Machine-learning estimates, not calculations

SrHBr(001)/monoclinic Ga$_2$O$_3$(100) junction by ML-estimated r2SCAN+rVV10 => W$_{sep}$ 0.33 J m⁻²
LiZn(110)/Pd(100) junction by ML-estimated r2SCAN+rVV10 => W$_{sep}$ 3.69 J m⁻²
PtIn$_2$(111)/BaF$_2$(111) junction by ML-estimated r2SCAN+rVV10 (remark: this method failed a lab check: work of separation) => W$_{sep}$ 0.69 J m⁻²
LaNi$_2$(110)/Nb$_3$Au(100) junction by ML-estimated r2SCAN+rVV10 => W$_{sep}$ 3.41 J m⁻²
Ti$_3$AlC(100)/WSi$_2$(001) junction by ML-estimated r2SCAN+rVV10 => W$_{sep}$ 3.65 J m⁻²
hexagonal YSi$_2$(10-10)/TiO$_2$(112) [I4$_1$/amd] junction by ML-estimated r2SCAN+rVV10 (remark: this method failed a lab check: work of separation) => W$_{sep}$ 0.76 J m⁻²
Er(10-11)/BaF$_2$(110) junction by ML-estimated r2SCAN+rVV10 (remark: this method failed a lab check: work of separation) => W$_{sep}$ 0.92 J m⁻²
monoclinic MoO$_2$(010)/In(001) junction by ML-estimated r2SCAN+rVV10 => W$_{sep}$ 0.86 J m⁻²
P63/mmc Ti2AlN(10-10) on Im-3m Ta(100) by ML-estimated r2SCAN+rVV10 => W$_{sep}$ 2.53 J m⁻²
Pm-3m YbPd(110) on F-43m GaSb(100) by ML-estimated r2SCAN+rVV10 (remark: this method failed a lab check: work of separation) => W$_{sep}$ 1.77 J m⁻²
Au(100)/Nb$_3$Te(100) junction by ML-estimated r2SCAN+rVV10 => W$_{sep}$ 3.26 J m⁻²
SrRuO$_3$(010)/SrZnF$_4$(001) junction by ML-estimated r2SCAN+rVV10 (remark: this method failed a lab check: work of separation) => W$_{sep}$ 1.39 J m⁻²